Estimated by a model fitted to DFT

Crystal  Space group  Case  Theory  Remark  Result
monoclinic HfO2  -  N atom at an interstitial site in the -3 charge state  surrogate r2SCAN  -  diffusion barrier 2.32 eV
4H-SiC  P63mc  S-on-C substitution directly beside a single Bi atom replacing C  surrogate HSE06  shallow levels aren't counted  thermodynamic charge transition level (0/-1) from the valence band 2.97 eV
monoclinic ZrO2  -  extra, interstitial N atom beside Cl in place of one O atom  estimated HSE06  shallow levels aren't counted  depth of the +5/+4 level below the CBM 5.12 eV
wurtzite GaN  -  Lu_Ga substitution next to a Mn_Ga substitution  ML-HSE06  -  equilibrium binding energy at mid-gap 0.22 eV
wurtzite AlN  P63mc  Ti on Al's site next to interstitial K  ML-estimated HSE06  shallow levels aren't counted  location of ε(0/-1) above the valence band edge 5.56 eV
LaAlO3  R-3c  migration of interstitial N, rhombohedral, charge -1  ML-predicted r2SCAN  -  activation energy for migration 1.28 eV
α-quartz SiO2  P3221  nearest-neighbour configuration of an interstitial Be atom and an extra Cu atom between lattice sites  surrogate HSE06  -  binding energy for Be_i(+2) + Cu_i(+2) → Be_i–Cu_i(+4) -2.46 eV
α-Al2O3  R-3c  Si_Al-Si_Al complex  estimated HSE06  -  association energy for Si_Al(-1) + Si_Al(+1) → Si_Al–Si_Al(0) 1.1 eV